Estimated by a model fitted to DFT

estimated r2SCAN+rVV10 predicts that P-3m1 SiTe2(10-10) on I41/a CaMoO4(112) (remark: this method failed a lab check: work of separation) has a work of separation of 0.6 J/m². estimated r2SCAN+rVV10 predicts that Ta₂Si(112) on an Ag(110) substrate has a work of separation of 2.6 J/m². estimated r2SCAN+rVV10 predicts that Pm-3n Nb3Pt(100) on Pm-3m YAg(100) has a work of separation of 3.5 J/m². estimated r2SCAN+rVV10 gives P63/mmc Dy(0001) on Pm-3m NdCd(111) a work of separation of 2.1 J/m². estimated r2SCAN+rVV10 predicts that I4/m Ti4O5(001) on I-42d AgAlTe2(101) (remark: this method failed a lab check: work of separation) has a work of separation of 0.9 J/m². estimated r2SCAN+rVV10 gives RuAl(111) on an AlAs(111)A substrate (remark: this method failed a lab check: work of separation) a work of separation of 4.2 J/m². estimated r2SCAN+rVV10 predicts that Ge(111) on an AgCuS(100) substrate has a work of separation of 1.3 J/m². estimated r2SCAN+rVV10 predicts that R-3m B(10-11) on R-3m RbLaSe2(0001) has a work of separation of 0.4 J/m². estimated r2SCAN+rVV10 predicts that Sr(111)/Nb₂O₅(111) (remark: this method failed a lab check: a work of adhesion's change between two substrates) has a work of separation of 1.9 J/m². estimated r2SCAN+rVV10 gives TiC(100) on a K₃Sb(0001) substrate (remark: this method failed a lab check: work of separation) a work of separation of 0.5 J/m². estimated r2SCAN+rVV10 gives Co(0001) on N-ended Ta2N(11−21) (ε-Fe2N structure) (remark: this method has passed no lab check, and failed one on pairs that react) a work of separation of 3.1 J/m². estimated r2SCAN+rVV10 gives Hf₃Si₂(110) on a LaOF(100) substrate (remark: this method failed a lab check: work of separation) a work of separation of 1.6 J/m².